Compound & Symmetry & Case & Functional & γ_surf [J/m^2] \\
\hline
Hf3Re3N & Cm & (010) surface & ML-r²SCAN & 2.72 \\